Learned estimates of DFT results for real and hypothetical materials (not simulated directly).

According to ML-r2SCAN with HSE06's shift, amorphous La83Ta17 oxide (remark: a learned potential made the glass; this method failed a lab check) has an estimated Tauc bandgap E$_g$ of 5.01 eV.
At the ML-r2SCAN with HSE06's shift level, amorphous germanium-tellurium-sulfur (41 at.% Ge, 16 at.% Te and 43 at.% S) (remark: a learned potential made the glass; this method failed a lab check) shows an estimated Tauc bandgap E$_g$ of 1.04 eV.
At the ML-r2SCAN with HSE06's shift level, tin-indium-arsenic amorphous alloy (75 at.% Sn, 16 at.% In and 9 at.% As) (remark: a learned potential made the glass; this method failed a lab check) shows an estimated Tauc bandgap E$_g$ of 0.37 eV.
At the ML-r2SCAN with HSE06's shift level, Ba$_3$Si amorphous alloy (remark: a learned potential made the glass; this method failed a lab check) shows an estimated Tauc bandgap E$_g$ of 1.79 eV.
According to ML-r2SCAN with HSE06's shift, non-crystalline hafnium germanium oxide (Ge/(Hf+Ge) = 0.12) (remark: a learned potential made the glass; this method failed a lab check) has an estimated Tauc bandgap E$_g$ of 5.36 eV.
According to ML-r2SCAN with HSE06's shift, amorphous germanium-antimony-selenium (4 at.% Ge, 38 at.% Sb and 58 at.% Se) (remark: a learned potential made the glass; this method failed a lab check) has an estimated Tauc bandgap E$_g$ of 1.32 eV.
At the ML-r2SCAN with HSE06's shift level, a-Hf-Zr-Al-O (cation ratio Hf:Zr:Al = 63:26:11) (remark: a learned potential made the glass; this method failed a lab check) shows an estimated Tauc bandgap E$_g$ of 5.33 eV.
According to ML-r2SCAN with HSE06's shift, amorphous Ta62Si23Hf15 oxide (remark: a learned potential made the glass; this method failed a lab check) has an estimated Tauc bandgap E$_g$ of 4.89 eV.
According to ML-r2SCAN with HSE06's shift, a-Ca$_{19.5}$Ta$_{13.6}$La$_{6.8}$Si$_{2.5}$O$_{35.7}$N$_{21.9}$ (remark: a learned potential made the glass; this method failed a lab check) has an estimated Tauc bandgap E$_g$ of 3.69 eV.
At the ML-r2SCAN with HSE06's shift level, a-Hf-Al-Y-O (cation ratio Hf:Al:Y = 57:26:17) (remark: a learned potential made the glass; this method failed a lab check) shows an estimated Tauc bandgap E$_g$ of 5.62 eV.
According to ML-r2SCAN with HSE06's shift, a-Si-Ta-B-O (cation ratio Si:Ta:B = 54:24:22) (remark: a learned potential made the glass; this method failed a lab check) has an estimated Tauc bandgap E$_g$ of 5.39 eV.
At the ML-r2SCAN with HSE06's shift level, amorphous germanium-antimony-phosphorus-tellurium (38 at.% Ge, 17 at.% Sb, 13 at.% P and 32 at.% Te) (remark: a learned potential made the glass; this method failed a lab check) shows an estimated Tauc bandgap E$_g$ of 0.32 eV.